Predictions of a model fitted to DFT for materials that may not exist (not calculations).

ML-DFT-r2SCAN gives Li2Tl(CO3)(AsO4) in P21/m a formation energy from the elements of -1.6 eV/atom. ML-DFT-r2SCAN predicts that PaAl3GaB17 in C2 has an estimated E_gap of 0.0 eV. ML-RPBE predicts that the (110) surface of Sb2Se5Sn in #1 has a ΔE_H (RPBE) of 0.6 eV. ML-DFT-HSE06 predicts that NiGeAsO6 in P-31c has an estimated E_gap of 0.0 eV. ML-r2SCAN with HSE06 band edges predicts that the interface between Sc5Sn3 and Si(111) (remark: this method failed a lab check) has a Schottky barrier to the conduction band of 0.2 eV. ML-DFT-r2SCAN predicts that the Fe_La–La_Fe double antisite in Fe3La5Mn6Sm6 in #84 (charge: 0) has a ΔE for site exchange of a nearby atom pair of 2.2 eV. ML-DFT-r2SCAN gives C16Nb8Ta7Tl in #2 a bulk elastic modulus of 295 GPa. ML-DFT-r2SCAN predicts that Ag7Ni28Rh3Sn22Sr14 in #115 has a plasma energy ħω_p of 3.3 eV. an ML model of a dielectric-dependent hybrid + SOC predicts that the PbSnO3–KNb0.25Ta0.75O3 heterointerface grown on NaNbO3(001) (remark: this method failed a lab check) has a CBO (KTa0.75Nb0.25O3 relative to PbSnO3) of -0.4 eV. ML-r2SCAN+rVV10 with HSE06 band edges predicts that the ZrS3 monolayer/IrO2(110) interface (remark: this method failed a lab check) has a Schottky barrier to the conduction band of 0.8 eV. ML-DFT-r2SCAN predicts that Rh6Sc5Zr in #5 has a plasma energy ħω_p of 4.5 eV. ML-DFT-HSE06 gives a sulfur-on-titanium antisite defect in Ag3Cr2GeS12Ti2V in #19 (remark: further charges may be stable) an ε(0/-) − Ev of 0.9 eV. ML-r2SCAN+rVV10 predicts that Ta–Hf–Si–O glass (14 at.% Ta, 10.2 at.% Hf, 6.8 at.% Si and 69 at.% O) (remark: a learned potential made the glass) has a formation energy per atom (E_form) of -3.2 eV/atom. ML-DFT-r2SCAN predicts that the (10-14) surface of NbO24P6Sn2Ta in #146 has an ionization energy of 7.4 eV. ML-DFT-r2SCAN gives the interface between Hf5Ge3 and β-Ga2O3(100) an interfacial energy of -2.5 J m-2. ML-DFT-r2SCAN predicts that the (201) surface of BIn3Te2Y6 in #12 has a vacuum work function of 3.5 eV.